Estimates, from a fitted model

# ML-estimated enthalpy of formation [eV/atom]; ML-estimated volume per atom [Å³]
SrH₄SO₆ = -1.75 10.72
GeCu2 [Fd-3m] = -0.03 13.38
gadolinium indium selenide (Gd₃In₅Se₁₂) = -1.18 26.0
ScSF = -3.09 17.34
CuAsO = -0.64 15.50
MnGe₂O₅ = -2.03 10.85
As₇Pt₂ = -0.43 19.45
Li₃IO₄ = -1.56 11.81
calcium samarium chromium oxide (Ca₅SmCr₂O₁₁) = -3.04 13.28
PAg₃ = 0.03 17.45
Sm3YGaH15 = -0.49 9.96
K2CS3 = -0.84 26.3
lithium germanide (Li₁₃Ge₄) = -0.36 15.87
potassium praseodymium iodide (KPrI₄) = -1.66 43.3
titanium lead iodide (TiPb₂I₈) = -0.67 41.0
Se₄Br₂O₁₅ = -0.44 15.44
Y5AgTe8 = -1.43 32.1
cesium holmium tantalum sulfide (CsHoTa₆S₁₇) = -1.23 23.2
Ce₅Hg₃ intermetallic = -0.39 30.0
Li₂NiO₁.₉₉S₀.₀₁ = -1.75 9.27
K₉H₅S₃N₄O₁₀ = -1.35 15.68
nickel cobalt sulfide (Ni₀.₀₈Co₀.₉₂S₁.₇₇) = -0.52 14.66
Tl3AgSe2 = -0.32 27.4
Ni0.513Hg2.462C1.6Al2.4 = -0.08 15.78